Neural-network predictions for possibly hypothetical materials.

Q: What does ML-r²SCAN give for Sr$_{2}$AlO$_{3}$Br [P$\bar{1}$, No. 2]?
A: The electronic part of the relative permittivity (ε$_{el}$) is 3.07.

Task: estimate the ML-HSE06 result for KHC$_{4}$O$_{4}$F$_{2}$ [P1, No. 1].
Answer: electronic part of the relative permittivity (ε$_{el}$) 2.27

Task: estimate the ML-r²SCAN and r²SCAN+rVV10 result for the thallium lanthanum telluride TlLaTe$_{2}$ [R$\bar{3}$m, No. 166].
Answer: electronic part of the relative permittivity (ε$_{el}$) 8.5

Task: estimate the ML-r²SCAN result for Si$_{3}$N$_{4}$ [Fd$\bar{3}$m, No. 227].
Answer: electronic part of the relative permittivity (ε$_{el}$) 4.95

Task: estimate the ML-r²SCAN result for the silver magnesium aluminum telluride AgMg$_{2}$AlTe$_{4}$ [Pmn2$_{1}$, No. 31].
Answer: ion-clamped dielectric constant (r²SCAN) 6.05

Q: What does ML-HSE06 give for HfZr$_{5}$Mn$_{2}$P$_{2}$O$_{19}$ [P$\bar{1}$, No. 2]?
A: The electronic part of the relative permittivity (ε$_{el}$) is 3.91.

Task: estimate the ML-HSE06 result for the calcium magnesium zinc arsenide Ca$_{2}$Mg$_{2}$ZnAs$_{6}$ [P3m1, No. 156].
Answer: electronic part of the relative permittivity (ε$_{el}$) 10.3

Task: estimate the ML-HSE06, on the structure from r²SCAN result for the magnesium titanium tin oxide Mg$_{16}$Ti$_{7}$SnO$_{32}$ [C2, No. 5].
Answer: optical dielectric constant ε$_{∞}$ calculated with HSE06 3.52

Task: estimate the ML-HSE06 result for CsBe$_{2}$SbF$_{8}$ [P$\bar{3}$, No. 147].
Answer: electronic part of the relative permittivity (ε$_{el}$) 2.15

Task: estimate the ML-r²SCAN result for the calcium hydride CaH$_{2}$ [Pbca, No. 61].
Answer: ion-clamped dielectric constant (r²SCAN) 4.16

Q: What does ML-HSE06 give for the zinc palladium oxide ZnPdO$_{3}$ [C2/m, No. 12]?
A: The electronic part of the relative permittivity (ε$_{el}$) is 6.39.

Q: What does ML-r²SCAN give for PtGa2GeS4 [P1]?
A: The ion-clamped dielectric constant (r²SCAN) is 9.4.